Estimates, from a fitted model

For each compound: ML-estimated refractive index; ML-estimated energy gap [electron volts]
Gd1.57Y0.43O3 (Ia-3): 2.0 5.4
TeH8Cl6O2 (Fm-3m): 1.7 3.7
Rb2Co2Mo3O12: 1.8 2.4
GaH3: 1.8 5.7
TmNbS4: 3.1 1.7
BaTa2Sb2O9: 2.3 3.6
BaHN2: 2.1 2.4
ZnLiSbO4: 1.9 3.8
K7Al2BrF18: 1.4 6.0
Ba0.05Sr2.95Nd2Al4O12: 1.9 5.8
Cd7Sn3O12F2 (Pnma): 2.1 3.1
NaHgCl3(H2S)2: 1.8 3.6
CsK2InF6: 1.4 7.6
InTlO2 (C2/c): 2.4 2.5
CsY(WO4)2: 2.0 4.1
Sn2MoO5: 2.4 2.3
WN2.72F0.28: 3.3 1.6
CsBrCl2 (Pnma): 1.7 3.1
Bi3Ho3Ni3Pb2Te5: 3.8 0.21
RbPr2CuBr6Cl3: 1.9 2.3
RbYTe3O11: 1.9 3.0
BK3O3: 1.5 4.4
Cs2Pb2S3O12 (P213): 1.7 4.9
Ba4ZnO5: 2.0 3.9
GeTeO4: 1.9 4.3
Sm3Be2H9Se11: 2.4 2.3
CdCo8Te3O17: 2.1 2.3
Mn3SiO4F2: 1.7 5.8
Ca1.03Mn0.84Ni0.115Cr0.015C1.4Ti0.6O6 (R-3): 1.9 2.5
Y2Pb2O7: 2.2 2.8
Sr2PN2.7Ge0.3: 2.2 2.8